# ML estimates for materials that may not exist

ML-DFT (r2SCAN) gives ScPd4P2 (P42/mnm, no. 136) a volume of 15 A^3/atom.
ML-DFT (r2SCAN) predicts that LaHf12B4 (Im-3, no. 204) has a solar energy absorption of an opaque layer of 43 %.
ML-DFT (r2SCAN) gives Ho3Sc5Al2Te5S3 (Pmmn, no. 59) an ε_2 at 2 eV excluding the intraband (Drude) term of 9.
ML-DFT (r2SCAN) gives Mg4Rh5Ge (P4/mmm) a compressional wave velocity of 5.6 km s⁻¹.
ML-DFT (r2SCAN) predicts that La2Sc3O6 (I-43m) has a net spin moment of 0.00 μB per atom.
ML-DFT (r2SCAN) predicts that Ga(ClO3)3 (P63, no. 173) has a hydrostatic pressure coefficient of the energy gap of 77 meV/GPa.
ML-r²SCAN+rVV10 shifted to the HSE06 gap predicts that Cs2PbCl3F (Immm, no. 71) has an α_direct at λ = 589 nm of 0 per μm.
ML-DFT (r2SCAN) predicts that HgGa4 (Pmmn, no. 59) has a net spin moment of 0.00 μB per atom.
ML-r²SCAN+rVV10 gives K3(CP3)2 (P-1, no. 2) (300 K) a thermal diffusivity of the lattice of 0.6 mm²/s.
ML-r²SCAN+U predicts that LaYV2O8 (I-4m2, no. 119) has a zero-point energy (ZPE) of 70 meV/atom.
ML-DFT (r2SCAN) gives Ca9Al2In9GaPt9 (P-1) an average interband contribution to Im(ε) in the 800–2500 nm range of 36.
ML-DFT (r2SCAN) gives MgFeTl2 (Cmcm, no. 63) an average interband contribution to Im(ε) in the 800–2500 nm range of 48.